Estimates from a network trained on simulations (not simulated directly):

Ca6GaN5 (P63/mcm), Fe on Ca's site / ML-DD-RSH-CAM (remark: further charges may be stable) / transition level above valence band (0/-1): 2.51 eV
Cu3SiO5 (I-42m), O vacancy / ML-r²SCAN with HSE06 band edges (remark: further charges may be stable) / transition level above valence band (0/-1): 2.45 eV
Al$_2$S$_3$ (Imm2), C$_\text{S}$ center / ML-r²SCAN with HSE06 band edges (remark: further charges may be stable) / transition level above valence band (0/-1): 1.00 eV
BaTi$_2$O$_5$ (Pnma), Tm$_\text{Ba}$ center / ML-DD-RSH-CAM (remark: further charges may be stable; 4f levels left out) / transition level above valence band (0/-1): 5.57 eV
BAs (F$\bar{4}$3m), Ge$_\text{As}$ center / ML-r²SCAN with HSE06 band edges (remark: further charges may be stable) / transition level above valence band (0/-1): 0.11 eV
Ba4Ga2O7 (P21/c), N on O's site / ML-HSE (remark: further charges may be stable) / transition level above valence band (0/-1): 2.16 eV
Cu$_2$CdSiTe$_4$ (I$\bar{4}$2m), N$_\text{Te}$ center / ML-r²SCAN+rVV10 with HSE06 band edges (remark: further charges may be stable) / transition level above valence band (0/-1): 0.03 eV
LiAsTeO$_6$ (P4$_2$22), Nb$_\text{As}$ center / ML-r²SCAN+rVV10 with HSE06 band edges (remark: further charges may be stable) / transition level above valence band (0/-1): 3.72 eV